non-crystalline Al0.32Mg0.25Sn0.25Zn0.18O1.41 | ML-r2SCAN+rVV10 (remark: a learned potential made the glass) | density 4.6 g/cm³
non-crystalline Te0.35Zn0.29Ga0.22In0.14O1.53 | ML-r2SCAN+rVV10 (remark: a learned potential made the glass) | density 5.6 g/cm³
non-crystalline Y0.65Si0.22La0.13O1.61 | ML-r2SCAN+rVV10 (remark: a learned potential made the glass) | density 4.9 g/cm³
a-Ta0.6Ge0.22Zr0.18 | ML-r²SCAN (remark: a learned potential made the glass) | density 12.6 g/cm³